Surrogate-model predictions

Within ML-estimated r2SCAN+rVV10, a pyrite-type CuS$_{2}$(100)/cubic ScS(100) stack is found to have a W$_{sep}$ of 2 J m⁻². Within ML-estimated r2SCAN+rVV10, a CsCl-type PrCd(110)/cubic HfPdSn(110) stack (remark: this method failed a lab check: work of separation) is found to have a W$_{sep}$ of 2.39 J m⁻². Within ML-estimated r2SCAN+rVV10, the Sr-terminated SrZrO$_{3}$(010)–Rh(111) interface (remark: this method failed a lab check: a work of adhesion's change between two substrates) is found to have a W$_{sep}$ of 1.22 J m⁻². Within ML-estimated r2SCAN+rVV10, Pm-3m ThRh3(100) on Ima2 Ba2In2O5(100) (remark: this method failed a lab check: work of separation) is found to have a W$_{sep}$ of 2.35 J m⁻². Within ML-estimated r2SCAN+rVV10, a body-centered tetragonal In(101)/hexagonal NdGa$_{2}$(10$\bar{1}$1) stack is found to have a W$_{sep}$ of 1.59 J m⁻². Hf(0001) on MoO2(−101) (tugarinovite structure) was studied in ML-estimated r2SCAN+rVV10 (remark: this method has passed no lab check, and failed one on pairs that react), where its W$_{sep}$ equals 4.05 J m⁻². Within ML-estimated r2SCAN+rVV10, a tetragonal NbPd$_{3}$(101)/rhombohedral NaTlO$_{2}$(10$\bar{1}$4) stack (remark: this method failed a lab check: work of separation) is found to have a W$_{sep}$ of 3.92 J m⁻². a bcc K(110)/cubic MgS(100) stack was studied in ML-estimated r2SCAN+rVV10 (remark: this method failed a lab check: work of separation), where its W$_{sep}$ equals 0.4 J m⁻². Pm-3m TmAu(110) on I4/mmm Sr2ZnN2(110) was studied in ML-estimated r2SCAN+rVV10 (remark: this method failed a lab check: work of separation), where its W$_{sep}$ equals 1.75 J m⁻². a cubic YIr$_{2}$(100)/bcc Mo(100) stack was studied in ML-estimated r2SCAN+rVV10, where its W$_{sep}$ equals 4.55 J m⁻². a tetragonal Sr$_{3}$Ti$_{2}$O$_{7}$(001)/cubic Si(100) stack was studied in ML-estimated r2SCAN+rVV10, where its W$_{sep}$ equals 2.15 J m⁻². a rhombohedral KLaTe$_{2}$(0001)/rhombohedral RbDyS$_{2}$(0001) stack was studied in ML-estimated r2SCAN+rVV10, where its W$_{sep}$ equals 0.75 J m⁻². the Ta-terminated ε-TaN-type TaN(0001)–Rh(001) interface was studied in ML-estimated r2SCAN+rVV10 (remark: this method has passed no lab check, and failed one on pairs that react), where its W$_{sep}$ equals 6.75 J m⁻². a cubic ZrIr$_{3}$(100)/cubic TiIr$_{3}$(100) stack was studied in ML-estimated r2SCAN+rVV10, where its W$_{sep}$ equals 7.65 J m⁻². Within ML-estimated r2SCAN+rVV10, Pnnm CaBr2(010) on P63/mmc InGaO3(0001) is found to have a W$_{sep}$ of 0.63 J m⁻². Within ML-estimated r2SCAN+rVV10, an α2-Ti$_{3}$Al(10$\bar{1}$0)/hexagonal Pm(0001) stack is found to have a W$_{sep}$ of 2.86 J m⁻².